ML-r²SCAN+rVV10 predicts that Ba2 P3 Zn2 in C2/m has a hole density of states mass of 0.91 m_e.
ML-DFT (r2SCAN) predicts that Bi1 O6 Ra2 Sb1 in Fm-3m has a hole density of states mass of 2.27 m_e.
ML-r²SCAN+rVV10 predicts that C2H10Co2F4N2O6P2 in C2/c has a hole density of states mass of 20.1 m_e.
ML-DFT (r2SCAN) predicts that Eu1 Ga3 Li1 S6 in Cc has a hole density of states mass of 29.4 m_e.
ML-r²SCAN+rVV10 gives BaGe2Se6 in Cmce a hole density of states mass of 1.62 m_e.
ML-r²SCAN+rVV10 gives Cl8 Cs2 Pb3 in C2/m a hole density of states mass of 7.4 m_e.
ML-DFT (r2SCAN) predicts that RaCuAg2F10 in Pm has a hole density of states mass of 9.2 m_e.
ML-r²SCAN+U predicts that Ce1 O12 P4 Rb1 in P2_1/c has a hole density of states mass of 24.8 m_e.
ML-r²SCAN+rVV10 gives Br4 F1 Nb1 in P-1 a hole density of states mass of 6.9 m_e.
ML-r²SCAN+U predicts that B1 Cd1 Ga1 O4 in Cmcm has a hole density of states mass of 3.18 m_e.
ML-DFT (r2SCAN) gives Cs2GeTe3O12 in C2 a hole density of states mass of 7.2 m_e.
ML-DFT (r2SCAN) predicts that Al1 S3 Y1 in R-3c has a hole density of states mass of 1.37 m_e.
ML-DFT (r2SCAN) gives Cu2 Li1 P1 Se4 in I-42m a hole density of states mass of 1.36 m_e.
ML-r²SCAN+rVV10 gives Na1 P1 S2 Sc2 in P-3m1 a hole density of states mass of 1.09 m_e.
ML-DFT (r2SCAN) predicts that F6 Pt1 Sr1 in P2_1/c has a hole density of states mass of 15.3 m_e.
ML-DFT (r2SCAN) gives Bi1 Cu2 O7 Sr2 Tl1 in P4/mmm a hole density of states mass of 2.06 m_e.